Machine-learned estimates follow: all values approximate what the named method would give, and none is a calculation or measurement. Some random noise has been added.

In the case of an interface between ScNiSi (relaxed from COD 1523283) and Si(001) containing the Cr interstitial (remark: an idealized interface), the segregation energy from estimated r2SCAN is -1.4 eV.
Using estimated r2SCAN, we find that the segregation energy per dopant atom for the Sn-on-Ge substitution located at the Ge(110)/Mo3Ge boundary (remark: an idealized interface) is -0.1 eV.
The estimated r2SCAN functional places the segregation energy (minimum dopant energy over interface sites minus its energy within the semiconductor) for the Hf interstitial at the interface that Si(110) forms with Ir (remark: an idealized interface) at -4.00 eV.
When As substituting for Si at the plane of contact between ZrW2 and Si(001) (remark: an idealized interface) is treated with estimated r2SCAN, the bulk-to-interface segregation energy is -0.8 eV.
The estimated r2SCAN data give the interface segregation energy (lowest-energy interface site minus semiconductor bulk site) for substitutional Sn at the NiZn (relaxed from COD 1538139)/Si(001) interface (remark: an idealized interface) as about -0.6 eV.
The predicted interstitial trapping energy for interstitial Ru trapped by a complex of one vacancy and two Si on adjoining lattice sites in Ge (remark: all defects neutral), using estimated HSE06, is 4.52 eV.
The value we adopt for the estimated HSE06 binding energy (positive if they attract) (between neutral defects) of W on Mo's site next to interstitial Ag in 2H-MoS2 (P63/mmc) is 0.67 eV.
Result for F(Sb)–V(Sb) in GaSb, estimated HSE06 level, pairing energy (energy released on pairing) for neutral defects: 2.2 eV.
For the Cl interstitial at the interface that Si(110) forms with SrGe (remark: an idealized interface), the best-site segregation energy expected from estimated r2SCAN is -4.46 eV.
With the estimated HSE06 functional, the binding energy (positive if they attract) (between neutral defects) for an interstitial Li atom adjacent to an interstitial Cr atom (Li_i–Cr_i) in hexagonal boron nitride works out to 1.54 eV.
If you need the association energy (neutral pair from neutral constituents, > 0 is attractive) for a complex of bismuth substituting for oxygen and interstitial platinum in alpha-quartz silicon dioxide (P3_221), estimated HSE06 gives 5.9 eV.
